These calculated values have been blurred a little, so none is exact

## α-quartz SiO2, C_O-N_O complex
approximate HSE06 results
remark: C_O–N_O(-1) has rearranged away from the named sites; C_O–N_O(-1) may not be converged; C_O–N_O(-3) may not be converged
depth of the -1/-3 level below the CBM: 0.66 eV

## bixbyite In2O3 (Ia-3), C-on-O substitution with the O monovacancy as its nearest neighbour
approximate HSE06 results
remark: the host may rearrange around C_O–v_O(+4)
depth of the +4/0 level below the CBM: 0 eV

## β-Si3N4, C on Si's site next to C on Si's site
approximate HSE06 results
energy of the 0/-2 transition below the conduction band bottom: 2.42 eV

## cubic BAs (F-43m), As on the B site next to interstitial H
approximate HSE06 results
transition level below conduction band (+1/0): 0.14 eV

## θ-Al2O3 (C2/m), Hf occupying one Al site paired with one Hf atom in place of a host Al atom at nearest-neighbour distance
approximate HSE06 results
remark: the host may rearrange around Hf_Al–Hf_Al(-1)
transition level below conduction band (0/-1): 0.73 eV

## polar orthorhombic HfO2, Ta substituting for Hf beside La substituting for Hf
approximate HSE06 results
remark: some electrons of La_Hf–Ta_Hf(-5) may be the host's own; La_Hf–Ta_Hf(-5) may not be converged; some electrons of La_Hf–Ta_Hf(-6) may be the host's own; La_Hf–Ta_Hf(-6) may not be converged
distance of the -5/-6 level below the conduction band: 0.39 eV

## zircon-type HfSiO4, V_O vacancy beside an Y_Hf substitution
approximate HSE06 results
charge transition level (-1/-2) below the conduction band minimum: 0 eV